| Crystal | Space group | System | Theory | Remark | Result |
|---|---|---|---|---|---|
| Ag(100)/1L BiOI contact | - | - | ML-r2SCAN+rVV10 | - | unrelaxed work of separation 0.50 J/m² |
| amorphous Ge45Te32Se9S14 (at.%) | - | - | ML-r2SCAN+rVV10 | a learned potential made the glass | formation energy -0.03 eV/atom |
| Al4 Co1 Ga2 O10(010) surface | #14 | from the bulk band edges | ML-HSE06 | - | ionization potential 7.53 eV |
| Ba2 C1 N2 O1 | #9 | - | ML-r²SCAN | - | bulk modulus 54 GPa |
| K1 Mn3 Te4 Tl1 | #46 | - | ML-r2SCAN+rVV10 | - | shear modulus 8.7 GPa |
| Rb3AgSe2 | Cm | - | ML-r2SCAN+rVV10 | - | electron effective mass 0.37 m_e |
| Hf1 O8 Si3 | #154 | O self-interstitial | an ML model of the study of a defect (r2SCAN, against HSE06's band edges) | further charges may be stable | defect's formation energy in mid-gap, under the growth that favours it 2.54 eV |
| Co3 Fe3 Nb8 O36 Ta4 | #65 | - | ML-r2SCAN+U | - | hole mass 28.4 m_e |